1. Zn<sub>3</sub>SnF<sub>8</sub> (zinc tin fluoride) (Cm): ML-DFT-r2SCAN electron effective mass 1.01 m_e
2. NaAcTi<sub>2</sub>O<sub>6</sub> (sodium actinium titanium oxide) (Imm2): ML-DFT-r2SCAN electron effective mass 1.15 m_e